Surrogate-model predictions

Compound & Theory & Remark & Work of separation W$_{sep}$ [J m⁻²] \\
\hline
In$_4$Sn$_3$O$_{12}$(01$\bar{1}$) (P$\bar{1}$)/GaS(0001) (P6$_3$/mmc) & surrogate r2SCAN+rVV10 & - & 0.42 \\
TiRu(100) (Pm$\bar{3}$m)/Ag$_2$BaSnS$_4$(001) (I222) & surrogate r2SCAN+rVV10 & this method failed a lab check: work of separation & 2.85 \\
Sr$_2$Ge(100) (Pnma)/NdBO$_3$(101) (Pnma) & surrogate r2SCAN+rVV10 & - & 1.21 \\
Ta$_2$Si(112) (I4/mcm)/TiAl(101) (P4/mmm) & surrogate r2SCAN+rVV10 & - & 4.07 \\
TiS$_3$(001) (P2$_1$/m)/SrZrO$_3$(110) (Pm$\bar{3}$m) & surrogate r2SCAN+rVV10 & - & 0.5 \\
Ti$_2$GaN(0001) (P6$_3$/mmc)/CaI$_2$(0001) (P$\bar{3}$m1) & surrogate r2SCAN+rVV10 & this method failed a lab check: work of separation & 0.33 \\
Ni$_3$C(01$\bar{1}$2) (R$\bar{3}$c)/TaB(001) (Cmcm) & surrogate r2SCAN+rVV10 & - & 5.73 \\
ZrSi(111) (Cmcm)/ScNiBi(110) (F$\bar{4}$3m) & surrogate r2SCAN+rVV10 & this method failed a lab check: work of separation & 2.13 \\